Estimates for ideal, clean interfaces

Fm-3m Co(100) on Pca21 Bi2MoO6(110)
functional: ML-predicted r2SCAN+rVV10
remark: this method failed a lab check: work of separation
work of separation: 1.17 J/m²

α-GaGeTe(0001) on an orthorhombic KAuO2(001) substrate
functional: ML-predicted r2SCAN+rVV10
work of separation: 0.19 J/m²

CsCl-type YAg(110) on an α-GaGeTe(0001) substrate
functional: ML-predicted r2SCAN+rVV10
remark: this method failed a lab check: work of separation
work of separation: 0.91 J/m²

orthorhombic AlInN2(010) [wurtzite (10-10)] on a hexagonal BaNiO3(10-10) substrate
functional: ML-predicted r2SCAN+rVV10
work of separation: 1.48 J/m²

Pm-3m TiTc(100) on Pmc21 AlGaN2(010) [wurtzite (10-10)]
functional: ML-predicted r2SCAN+rVV10
remark: this method failed a lab check: work of separation
work of separation: 2.72 J/m²

Rh(001)/InTaO4(010) (wolframite structure)
functional: ML-predicted r2SCAN+rVV10
remark: this method failed a lab check: a work of adhesion's change between two substrates
work of separation: 1.8 J/m²

orthorhombic P(010) on a B1 CdO(100) substrate
functional: ML-predicted r2SCAN+rVV10
work of separation: 0.55 J/m²

Y(0001)/Al2O3(0001) (corundum structure)
functional: ML-predicted r2SCAN+rVV10
remark: this method failed a lab check: a work of adhesion's change between two substrates
work of separation: 2.07 J/m²

P42/mnm SnO2(100) on R-3m KNdTe2(10-14)
functional: ML-predicted r2SCAN+rVV10
work of separation: 1.03 J/m²

tetragonal Bi2O2Se(103) on a tetragonal Sm2O2Te(101) substrate
functional: ML-predicted r2SCAN+rVV10
work of separation: 0.94 J/m²

orthorhombic TaNi3(001) on a tetragonal PbTiO3(100) substrate
functional: ML-predicted r2SCAN+rVV10
remark: this method failed a lab check: work of separation
work of separation: 1.86 J/m²

face-centered cubic Pd(100) on an orthorhombic LaLuO3(100) substrate
functional: ML-predicted r2SCAN+rVV10
remark: this method failed a lab check: work of separation
work of separation: 1.69 J/m²

tetragonal CoPt(101) on a cubic antiperovskite Na3OCl(100) substrate
functional: ML-predicted r2SCAN+rVV10
remark: this method failed a lab check: work of separation
work of separation: 1.02 J/m²

Al(111) on Zr-ended SrZrO3(010) (orthorhombic perovskite structure)
functional: ML-predicted r2SCAN+rVV10
remark: this method failed a lab check: a work of adhesion's change between two substrates
work of separation: 1.16 J/m²

α-Co2Si(001) on a tetragonal MoO2(101) substrate
functional: ML-predicted r2SCAN+rVV10
work of separation: 2.44 J/m²

face-centered cubic Pt(111) on a hexagonal CaAgAs(0001) substrate
functional: ML-predicted r2SCAN+rVV10
remark: this method failed a lab check: work of separation
work of separation: 1.78 J/m²

P63/mmc MnBi(10-10) on P21/c As2S3(010)
functional: ML-predicted r2SCAN+rVV10
remark: this method failed a lab check: work of separation
work of separation: 0.83 J/m²

tetragonal V8N(110) on a tetragonal CdSnAs2(110) substrate
functional: ML-predicted r2SCAN+rVV10
remark: this method failed a lab check: work of separation
work of separation: 2.74 J/m²

Pmmn Cu3Al(100) on P-6m2 TaN(11-20)
functional: ML-predicted r2SCAN+rVV10
work of separation: 3.27 J/m²

orthorhombic CoB(110) on a monoclinic ScNbO4(11-1) substrate
functional: ML-predicted r2SCAN+rVV10
remark: this method failed a lab check: work of separation
work of separation: 1.8 J/m²

FeB-type TiB(001) on a tetragonal Mo3B2(201) substrate
functional: ML-predicted r2SCAN+rVV10
work of separation: 5.02 J/m²

Al(111)/N-terminated TaN(0001) (tungsten carbide structure)
functional: ML-predicted r2SCAN+rVV10
remark: this method has passed no lab check, and failed one on pairs that react
work of separation: 4.31 J/m²

orthorhombic YGe3(010) on an orthorhombic YSi(111) substrate
functional: ML-predicted r2SCAN+rVV10
work of separation: 2.26 J/m²

orthorhombic Zr2Se(100) on a L12 VRh3(100) substrate
functional: ML-predicted r2SCAN+rVV10
work of separation: 3.48 J/m²

Ga(010)/Ta2Si(101) (CuAl2 structure)
functional: ML-predicted r2SCAN+rVV10
remark: this method has passed no lab check, and failed one on pairs that react
work of separation: 3.06 J/m²

cubic Ca(111) on a trigonal Mg3Nb6O11(0001) substrate
functional: ML-predicted r2SCAN+rVV10
remark: this method failed a lab check: work of separation
work of separation: 1.38 J/m²

tetragonal Ga2AsP(001) [zincblende (100)] on a tetragonal AlInP2(001) [zincblende (100)] substrate
functional: ML-predicted r2SCAN+rVV10
work of separation: 2.8 J/m²

A15 Cr3Si(110) on a hexagonal Hf5Si3(10-10) substrate
functional: ML-predicted r2SCAN+rVV10
work of separation: 4.89 J/m²

V(110)/HfSiO4(100) (zircon structure)
functional: ML-predicted r2SCAN+rVV10
remark: this method failed a lab check: a work of adhesion's change between two substrates
work of separation: 1.68 J/m²

Al(111)/N-terminated Ti3AlN(111) (antiperovskite structure)
functional: ML-predicted r2SCAN+rVV10
remark: this method has passed no lab check, and failed one on pairs that react
work of separation: 2.26 J/m²

B2 SmRh(110) on a hexagonal close-packed Os(0001) substrate
functional: ML-predicted r2SCAN+rVV10
work of separation: 3.84 J/m²

SnSe(010) (Cmcm) on an orthorhombic As2O5(100) substrate
functional: ML-predicted r2SCAN+rVV10
work of separation: 1.34 J/m²